Q: What does ML-r²SCAN+rVV10 give for SnI4O12 in bilayer form (remark: this method failed a lab check)?
A: The work of separation is 0.732 J/m².

Task: estimate the ML-r²SCAN+rVV10 result for Nb3SBr7 in bilayer form (remark: this method failed a lab check).
Answer: work of separation 0.248 J/m²

Task: estimate the ML-r²SCAN+rVV10 result for Nb2GeSe2 in bilayer form (remark: this method failed a lab check).
Answer: work of separation 0.396 J/m²

Q: What does ML-r²SCAN+rVV10 give for Bi2S3 in bilayer form (remark: this method failed a lab check)?
A: The work of separation is 0.271 J/m².

Task: estimate the ML-r²SCAN+rVV10 result for YHCl in bilayer form (remark: this method failed a lab check).
Answer: work of separation 0.227 J/m²

Task: estimate the ML-r²SCAN+rVV10 result for HfS2 in bilayer form (remark: this method failed a lab check).
Answer: work of separation 0.273 J/m²

Task: estimate the ML-r²SCAN+rVV10 result for PdS2 in bilayer form (remark: this method failed a lab check).
Answer: work of separation 0.400 J/m²

Task: estimate the ML-r²SCAN+rVV10 result for La2TeGe2 in bilayer form (remark: this method failed a lab check).
Answer: work of separation 0.338 J/m²

Task: estimate the ML-r²SCAN+rVV10 result for In2GeI2 in bilayer form (remark: this method failed a lab check).
Answer: work of separation 0.215 J/m²

Task: estimate the ML-r²SCAN+rVV10 result for bilayer SrCl2 (remark: this method failed a lab check).
Answer: work of separation 0.266 J/m²

Q: What does ML-r²SCAN+rVV10 give for TaOsTe4 in bilayer form (remark: this method failed a lab check)?
A: The work of separation is 0.364 J/m².

Task: estimate the ML-r²SCAN+rVV10 result for Zr2PS2 in bilayer form (remark: this method failed a lab check).
Answer: work of separation 0.327 J/m²